Learned estimates of DFT results

## solid solution of molybdenum in aluminum at a temperature of 700 K
ML-DFT-r2SCAN results
ΔG_seg (bulk → GB): -0.34 eV

## K₇CaLu₂B₁₅O₃₀ [R32], point defect V_K, under the most favorable growth conditions for the defect
ML-r2SCAN with HSE06 band edges results
remark: further charges may be stable
midgap formation energy: 0.05 eV

## La₂CoNi [R3m]
ML-DFT-r2SCAN results
compression modulus: 36.1 GPa

## BaO-terminated BaSnO₃ (001) covered by Pb (111)
ML-r2SCAN+rVV10 results
remark: this method failed a lab check
interfacial cleavage energy: 0.49 J m⁻²

## Sn₃P₄ [Fd3̄m], (111) surface plane, from the bulk band edges
ML-DFT-r2SCAN results
ionization potential: 5.09 eV

## Pt (110)/1L BiOI contact
ML-r2SCAN+rVV10 results
unrelaxed work of adhesion: 0.95 J m⁻²

## LuZrPt₂ [Fm3̄m], neutral point defect V_Pt, Pt-rich chemical potentials
ML-DFT-r2SCAN results
E_form: 1.91 eV

## Ti₂Pd₃ on top of InP (100)
ML-r2SCAN with HSE06 band edges results
remark: this method failed a lab check
n-SBH: 0.35 eV

## solid solution of carbon in cobalt at a temperature of 500 K
ML-DFT-r2SCAN results
ΔG_seg (bulk → GB): -0.68 eV

## Sc₂MnCu₅Ni₃Ag₂ [Immm]
ML-DFT-r2SCAN results
compression modulus: 133 GPa

## Ba4Zr3MoO12 [Pm]
ML-HSE06 with spin-orbit coupling where it matters, averaged at 300 K results
avg. mh* at the HSE06 level: 4.7 m0

## GaAl3Sb4 [P-43m], Zn on Al's site
ML-r2SCAN+rVV10 with HSE06 band edges results
remark: further charges may be stable
(0/-) defect level above the top of the valence band: 0.02 eV

## cubic SrSe (100)/cubic ZnS (110) heterojunction
ML-r2SCAN+rVV10 with HSE06 band edges results
band offset VBM(SrSe) − VBM(ZnS): 0.69 eV

## Al-terminated Ti₂AlC (0001) covered by Pt (111)
ML-r2SCAN+rVV10 results
remark: this method failed a lab check
interfacial cleavage energy: 4.85 J m⁻²

## HfTcC₂ [P6₃/mmc], (101̄0) surface plane
ML-DFT-r2SCAN results
surface energy per unit area: 2.32 J m⁻²

## Pd2AlSi3 [P21/c]
ML-DFT-r2SCAN results
formation energy from the elements: -0.35 eV atom⁻¹